Ca2LaRuO6 in P-1
functional: ML-r2SCAN and HSE06
static dielectric constant: 24.5

monoclinic Te$_2$BrClF$_6$ in Cc
functional: ML-r2SCAN and r2SCAN+rVV10
static dielectric constant: 10.7

K2Ca3Si3O10 in C2/c
functional: ML-DFT-r2SCAN
static dielectric constant: 9.2

orthorhombic Ge$_7$SiO$_{16}$ in Cmmm
functional: ML-DFT-HSE06
static dielectric constant: 12.7

triclinic Cs$_3$PdO$_2$ in P$\bar{1}$
functional: ML-DFT-HSE06
static dielectric constant: 10.9

monoclinic Ca$_3$CeTi$_2$Sn$_3$O$_{15}$ in C2/c
functional: ML-PBE0
static dielectric constant: 28.2

triclinic C$_{18}$H$_{20}$CoN$_4$O$_6$ in P$\bar{1}$
functional: ML-r2SCAN and r2SCAN+rVV10
static dielectric constant: 4.23

hexagonal NaCl in P6$_3$mc
functional: ML-DFT-r2SCAN
static dielectric constant: 4.16